A fitted model's guesses.

- orthorhombic YSc$_2$Te (space group Cmcm): ML-r²SCAN+rVV10 K$_0$ 68 GPa
- tetragonal SnNbF$_6$ (space group P4$_2$/nmc), O dopant on a F site: ML-r²SCAN with HSE06 band edges (remark: further charges may be stable) (0/-) acceptor level above the valence band 1.2 eV
- Bi in Cu at 500 K: ML-r2SCAN meta-GGA segregation free energy at grain boundaries (ΔF$_{seg}$) -1.0 eV
- Li4HgZnSn2S8 (space group P-42m): ML-HSE06 with spin-orbit coupling where it matters, averaged at 300 K, over all directions direction-averaged hole mass from HSE06 1.2 m₀
- monoclinic Sr$_2$NiF$_7$ (space group P2$_1$/c), (001) slab, from the bulk band edges: ML-HSE06 hybrid DFT ionization energy 8.5 eV
- hexagonal Zr$_2$V$_3$C (space group P6$_3$/mmc), (11-20) slab: ML-DFT (PBEsol) surface energy γ 2.3 J m-2
- melt-quenched amorphous Co-Cr-B (29 at.% Cr and 16 at.% B, balance Co): ML-r2SCAN meta-GGA (remark: a learned potential made the glass) ρ 7.7 g/cm3
- amorphous Co55Ti19Te17Nb9 oxide: ML-r²SCAN+rVV10 (remark: a learned potential made the glass) ρ 5.0 g/cm3
- Rb2BiF5 (space group P4/mmm): ML-r2SCAN meta-GGA effective hole mass 1.6 m₀
- monoclinic W$_4$O$_{11}$ (space group P2$_1$/c): ML-HSE06 hybrid DFT predicted energy gap 0.0 eV
- orthorhombic SrIn$_2$S$_4$ (space group Fddd), In-on-Sr antisite: ML-DD-RSH-CAM (remark: further charges may be stable) (0/-) acceptor level above the valence band 2.1 eV
- orthorhombic Cu(NbF$_6$)F (space group Imma): ML-r2SCAN meta-GGA K$_0$ 19 GPa
- orthorhombic La$_3$Y$_3$Ag$_6$Pd$_4$ (space group Cmcm): ML-r²SCAN+rVV10 predicted energy gap 0.0 eV
- Amm2 KNbO3(010) on P42/mnm MgF2(110): ML-r²SCAN+rVV10 with HSE06 band edges valence band offset E$_v$(film) − E$_v$(substrate) 2.6 eV
- amorphous Al63Hf23Si14 oxide: ML-r²SCAN+rVV10 (remark: a learned potential made the glass) ρ 4.8 g/cm3
- HfMoO2F6 (space group Amm2): ML-r²SCAN+U+rVV10 shear modulus G 32 GPa
- Rb2SiTe3 (space group Imm2): ML-r2SCAN meta-GGA shear modulus G 5 GPa
- tetragonal Sn$_3$Si (space group P-4m2), Sn vacancy hopping, path: the easiest: ML-r²SCAN on a learned potential's paths diffusion barrier 0.4 eV
- monoclinic Hf$_2$Mg$_4$In$_3$ (space group C2/m): ML-r2SCAN meta-GGA plasma energy ħω_p 3.5 eV
- orthorhombic RbCuHfSe$_3$ (space group Cmcm): ML-r2SCAN meta-GGA electronic contribution to the dielectric constant 7.7
- tetragonal Ba$_2$Zn$_3$P$_6$Pt$_{15}$ (space group P4/ncc): ML-HSE06 hybrid DFT predicted energy gap 0.0 eV
- glassy zirconium bismuth oxide (Zr$_{0.69}$Bi$_{0.31}$O$_{1.845}$): ML-r²SCAN+rVV10 (remark: a learned potential made the glass) ρ 6.5 g/cm3
- ScRhTe (space group F-43m): ML-r2SCAN meta-GGA high-frequency dielectric constant ε$_∞$ (r2SCAN) 15
- hexagonal In$_2$SiS$_5$ (space group P6$_3$/mmc): ML-r²SCAN+rVV10 m$_e$* 0.3 m₀